Surrogate-model predictions

## VB (001)/Te₂O₅ (100) interface
ML-r²SCAN+rVV10 results
remark: this method failed a lab check: work of separation
work of separation (WoS): 3.31 J/m2

## C2/m BaBiO3(10-1) on F-43m ErNiSb(110)
ML-r²SCAN+rVV10 results
work of separation (WoS): 2.87 J/m2

## W(110) on C(001) (diamond structure)
ML-r²SCAN+rVV10 results
remark: this method failed its lab check
interfacial cleavage energy: 4.12 J/m2

## NbFeSb (110)/CuGaS₂ (110) interface
ML-r²SCAN+rVV10 results
work of separation (WoS): 1.45 J/m2

## WC (101̄0)/RbAgO (110) interface
ML-r²SCAN+rVV10 results
remark: this method failed a lab check: work of separation
work of separation (WoS): 0.61 J/m2

## CoSn₂ (101)/Cu₆Sn₅ (110) interface
ML-r²SCAN+rVV10 results
work of separation (WoS): 1.48 J/m2

## La (111) on NiGe (111)
ML-r²SCAN+rVV10 results
remark: this method has passed no lab check, and failed one on pairs that react
interfacial cleavage energy: 2.7 J/m2

## TiSi₂ (001) [Cmcm]/Ag₂BaS₂ (101̄1) interface
ML-r²SCAN+rVV10 results
remark: this method failed a lab check: work of separation
work of separation (WoS): 0.97 J/m2

## Ta₂Ni (211)/Ca (110) interface
ML-r²SCAN+rVV10 results
work of separation (WoS): 2.16 J/m2

## YbIn (111)/LaNbO₄ (010) interface
ML-r²SCAN+rVV10 results
remark: this method failed a lab check: work of separation
work of separation (WoS): 0.95 J/m2

## NdS₂ (100)/BiInO₃ (100) interface
ML-r²SCAN+rVV10 results
work of separation (WoS): 1.23 J/m2

## Cmmm BiTi8O7(010) on P6/mmm YCu5(10-10)
ML-r²SCAN+rVV10 results
work of separation (WoS): 1.91 J/m2

## TaSi₂ (0001)/Lu (0001) interface
ML-r²SCAN+rVV10 results
work of separation (WoS): 3.52 J/m2

## Hf₂S (101̄2)/Li₂AgSb (100) interface
ML-r²SCAN+rVV10 results
remark: this method failed a lab check: work of separation
work of separation (WoS): 2.19 J/m2

## Pnma PdSi(101) on Cmcm NbB(001)
ML-r²SCAN+rVV10 results
work of separation (WoS): 3.91 J/m2

## CaZn₂As₂ (101̄1)/Cu₂CdGeS₄ (010) interface
ML-r²SCAN+rVV10 results
work of separation (WoS): 0.49 J/m2

## As (0001)/Pd₃Sn (111) interface
ML-r²SCAN+rVV10 results
work of separation (WoS): 1.35 J/m2

## Ni (111)/SrBi₂O₄ (100) interface
ML-r²SCAN+rVV10 results
remark: this method failed a lab check: work of separation
work of separation (WoS): 0.86 J/m2

## TiAl (101) on Nb₂C (0001)
ML-r²SCAN+rVV10 results
remark: this method has passed no lab check, and failed one on pairs that react
interfacial cleavage energy: 4.33 J/m2

## hexagonal GaN (101̄0)/Ba₂ZrS₄ (001) interface
ML-r²SCAN+rVV10 results
work of separation (WoS): 1.38 J/m2

## Ta₃B₂ (111)/BaMoO₃ (100) interface
ML-r²SCAN+rVV10 results
work of separation (WoS): 3.32 J/m2

## Tl (0001)/HoTl (111) interface
ML-r²SCAN+rVV10 results
work of separation (WoS): 1.36 J/m2

## Tc (0001)/ZnTiO₃ (101̄4) interface
ML-r²SCAN+rVV10 results
remark: this method failed a lab check: work of separation
work of separation (WoS): 1.85 J/m2

## PrHg (111)/Ti₈C₅ (0001) interface
ML-r²SCAN+rVV10 results
work of separation (WoS): 2.66 J/m2